Estimates, from a fitted model

For each compound: ML-estimated average volume per atom [Å³]; ML-estimated modulus of elasticity [GPa]; ML-estimated Debye temperature [K]
BaP2Pt6 17.69 130 210
InIO 24.8 44 180
CsBeH3 17.62 28 250
KMn2Sn2 25.5 50 220
KSrI3 42.9 18 130
KN7O 14.51 21 250
Eu3Re2O9 12.60 180 390
LiNd2AgSe4 24.6 63 220
Na8HfHg2O8 14.60 78 320
C7F4N3OCu 13.24 17 230
NdGa3 20.5 100 280
V2SO6 12.16 78 400
SrGa2Al2 21.3 77 320
Ni8B3Pt2 10.26 210 370
SrAl2PtO6 11.52 190 480
NaVRu2O6 10.87 150 450